SiO₂/HfO₂ (amorphous, oxide dipole layer with Mg/Rb = 50/50) / ML-DFT-r2SCAN (remark: a learned potential made the glass; this method failed a lab check; the HfO2 is largely crystalline) / threshold voltage shift: -1.282 V
SiO₂/HfO₂ (amorphous, oxide dipole layer with Ca/Eu = 75/25) / ML-DFT-r2SCAN (remark: a learned potential made the glass; this method failed a lab check; the HfO2 is largely crystalline) / threshold voltage shift: -0.768 V
SiO₂/HfO₂ (amorphous, oxide dipole layer with Be/Po = 75/25) / ML-DFT-r2SCAN (remark: a learned potential made the glass; this method failed a lab check; the HfO2 is largely crystalline) / threshold voltage shift: -0.409 V
SiO₂/HfO₂ (amorphous, oxide dipole layer with W/Ge = 75/25) / ML-DFT-r2SCAN (remark: a learned potential made the glass; this method failed a lab check; the HfO2 is largely crystalline) / threshold voltage shift: -0.193 V
SiO₂/HfO₂ (amorphous, oxide dipole layer with Bi/Ce = 75/25) / ML-DFT-r2SCAN (remark: a learned potential made the glass; this method failed a lab check; the HfO2 is largely crystalline) / threshold voltage shift: -0.640 V
amorphous SiO2/HfO2 with an oxide layer of 50% Mg and 50% Sn / ML-DFT-r2SCAN (remark: a learned potential made the glass; this method failed a lab check; the HfO2 is largely crystalline) / threshold voltage shift: -0.164 V
amorphous SiO2/HfO2 with an oxide layer of 50% Al and 50% Zr / ML-DFT-r2SCAN (remark: a learned potential made the glass; this method failed a lab check; the HfO2 is largely crystalline) / threshold voltage shift: 0.038 V
SiO₂/HfO₂ (amorphous, oxide dipole layer with Li/Ca = 50/50) / ML-DFT-r2SCAN (remark: a learned potential made the glass; this method failed a lab check; the HfO2 is largely crystalline) / threshold voltage shift: -0.866 V
SiO₂/HfO₂ (amorphous, oxide dipole layer with La/Zr = 75/25) / ML-DFT-r2SCAN (remark: a learned potential made the glass; this method failed a lab check; the HfO2 is largely crystalline) / threshold voltage shift: -0.522 V
a-SiO₂/a-HfO₂ interface with Ce–Li oxide interlayer (cation ratio 50:50, total cation dose 3.6×10¹⁴ cm⁻²) / ML-DFT-r2SCAN (remark: a learned potential made the glass; this method failed a lab check; the HfO2 is largely crystalline) / threshold voltage shift: -0.726 V
amorphous SiO2/HfO2 with an oxide layer of 75% Al and 25% Pb / ML-DFT-r2SCAN (remark: a learned potential made the glass; this method failed a lab check; the HfO2 is largely crystalline) / threshold voltage shift: -0.209 V
amorphous SiO2/HfO2 with an oxide layer of 75% Pb and 25% Bi / ML-DFT-r2SCAN (remark: a learned potential made the glass; this method failed a lab check; the HfO2 is largely crystalline) / threshold voltage shift: -0.874 V
SiO₂/HfO₂ (amorphous, oxide dipole layer with Ac/Cs = 75/25) / ML-DFT-r2SCAN (remark: a learned potential made the glass; this method failed a lab check; the HfO2 is largely crystalline) / threshold voltage shift: -0.901 V
SiO₂/HfO₂ (amorphous, oxide dipole layer with Nd/Tl = 75/25) / ML-DFT-r2SCAN (remark: a learned potential made the glass; this method failed a lab check; the HfO2 is largely crystalline) / threshold voltage shift: -0.730 V
a-SiO₂/a-HfO₂ interface with Be–Nb oxide interlayer (cation ratio 50:50, total cation dose 10.9×10¹⁴ cm⁻²) / ML-DFT-r2SCAN (remark: a learned potential made the glass; this method failed a lab check; the HfO2 is largely crystalline) / threshold voltage shift: -0.029 V
amorphous SiO2/HfO2 with an oxide layer of 75% Ag and 25% Ta / ML-DFT-r2SCAN (remark: a learned potential made the glass; this method failed a lab check; the HfO2 is largely crystalline) / threshold voltage shift: -0.857 V
a-SiO₂/BeO_x/a-HfO₂ (3.6×10¹⁴ Be atoms/cm² in the interlayer) / ML-DFT-r2SCAN (remark: a learned potential made the glass; this method failed a lab check; the HfO2 is largely crystalline) / threshold voltage shift: 0.054 V
amorphous SiO2/HfO2 with an oxide layer of 75% B and 25% Lu / ML-DFT-r2SCAN (remark: a learned potential made the glass; this method failed a lab check; the HfO2 is largely crystalline) / threshold voltage shift: -0.185 V
SiO₂/HfO₂ (amorphous, oxide dipole layer with In/Mo = 50/50) / ML-DFT-r2SCAN (remark: a learned potential made the glass; this method failed a lab check; the HfO2 is largely crystalline) / threshold voltage shift: -0.205 V
a-SiO₂/NdO_x/a-HfO₂ / ML-DFT-r2SCAN (remark: a learned potential made the glass; this method failed a lab check; the HfO2 is largely crystalline) / threshold voltage shift: -0.574 V
SiO₂/HfO₂ (amorphous, oxide dipole layer with Cs/B = 75/25) / ML-DFT-r2SCAN (remark: a learned potential made the glass; this method failed a lab check; the HfO2 is largely crystalline) / threshold voltage shift: -1.953 V
SiO₂/HfO₂ (amorphous, oxide dipole layer with V/Ge = 50/50) / ML-DFT-r2SCAN (remark: a learned potential made the glass; this method failed a lab check; the HfO2 is largely crystalline) / threshold voltage shift: -0.169 V
SiO₂/HfO₂ (amorphous, oxide dipole layer with Nb/Ga = 75/25) / ML-DFT-r2SCAN (remark: a learned potential made the glass; this method failed a lab check; the HfO2 is largely crystalline) / threshold voltage shift: -0.093 V
a-SiO₂/TmO_x/a-HfO₂ (3.6×10¹⁴ Tm atoms/cm² in the interlayer) / ML-DFT-r2SCAN (remark: a learned potential made the glass; this method failed a lab check; the HfO2 is largely crystalline) / threshold voltage shift: -0.244 V
a-SiO₂/a-HfO₂ interface with Ga–Na oxide interlayer (cation ratio 50:50, total cation dose 10.9×10¹⁴ cm⁻²) / ML-DFT-r2SCAN (remark: a learned potential made the glass; this method failed a lab check; the HfO2 is largely crystalline) / threshold voltage shift: -0.855 V
a-SiO₂/a-HfO₂ interface with Lu–Sr oxide interlayer (cation ratio 50:50, total cation dose 10.9×10¹⁴ cm⁻²) / ML-DFT-r2SCAN (remark: a learned potential made the glass; this method failed a lab check; the HfO2 is largely crystalline) / threshold voltage shift: -0.751 V
SiO₂/HfO₂ (amorphous, oxide dipole layer with Ca/W = 50/50) / ML-DFT-r2SCAN (remark: a learned potential made the glass; this method failed a lab check; the HfO2 is largely crystalline) / threshold voltage shift: -0.493 V
amorphous SiO2/HfO2 with an oxide layer of B, at 10.9×10¹⁴ cations/cm² / ML-DFT-r2SCAN (remark: a learned potential made the glass; this method failed a lab check; the HfO2 is largely crystalline) / threshold voltage shift: -0.140 V
a-SiO₂/GdO_x/a-HfO₂ / ML-DFT-r2SCAN (remark: a learned potential made the glass; this method failed a lab check; the HfO2 is largely crystalline) / threshold voltage shift: -0.446 V
amorphous SiO2/HfO2 with an oxide layer of 75% Ba and 25% In / ML-DFT-r2SCAN (remark: a learned potential made the glass; this method failed a lab check; the HfO2 is largely crystalline) / threshold voltage shift: -1.149 V
SiO₂/HfO₂ (amorphous, oxide dipole layer with W/P = 75/25) / ML-DFT-r2SCAN (remark: a learned potential made the glass; this method failed a lab check; the HfO2 is largely crystalline) / threshold voltage shift: -0.269 V
amorphous SiO2/HfO2 with an oxide layer of Ti, at 3.6×10¹⁴ cations/cm² / ML-DFT-r2SCAN (remark: a learned potential made the glass; this method failed a lab check; the HfO2 is largely crystalline) / threshold voltage shift: -0.090 V